Y9Mg8Si12Ru4 (space group R-3) | ML-DFT-r2SCAN | interband ε2 (0.5 eV) 39.4
Ni3MgLa2Sb4 (space group P-4m2) | ML-DFT-r2SCAN | interband ε2 (0.5 eV) 43.6
La2ZnNiS6 (space group Pmc21) | ML-r2SCAN+rVV10 | interband ε2 (0.5 eV) 7.2
AgMg4Y5 (space group P4/mmm) | ML-DFT-r2SCAN | interband ε2 (0.5 eV) 50
YPtCoSc (space group F-43m) | ML-DFT-r2SCAN | interband ε2 (0.5 eV) 25.5
Ba3Ti4Cu2SnAu (space group Cm) | ML-DFT-r2SCAN | interband ε2 (0.5 eV) 34.2
InAgZn6 (space group I4/mmm) | ML-DFT-r2SCAN | interband ε2 (0.5 eV) 118
Au3S (space group Fm-3m) | ML-DFT-r2SCAN | interband ε2 (0.5 eV) 12.6